# Learned estimates of DFT results

When V4Co3Ni6Rh3 [P1] is calculated with ML-r²SCAN, the transverse contraction ratio is 0.300. We ran ML-r²SCAN+rVV10 on Sn2(PO4)Cl [#40] and found that its transverse contraction ratio is 0.250. When Sn4BeS5 [I-4] is calculated with ML-r²SCAN, the transverse contraction ratio is 0.289. We ran ML-r²SCAN on Y6SiTe2 [#189] and found that its transverse contraction ratio is 0.250. We ran ML-r²SCAN on Zr2InGa5Co7Os [#2] and found that its transverse contraction ratio is 0.283. When Nb2MoIr [P6/m] is calculated with ML-r²SCAN, the transverse contraction ratio is 0.317. When Mg2Ge2IrRh3 [#225] is calculated with ML-r²SCAN, the transverse contraction ratio is 0.329. We ran ML-r²SCAN on Hf2AlIr6Au3 [#123] and found that its transverse contraction ratio is 0.330.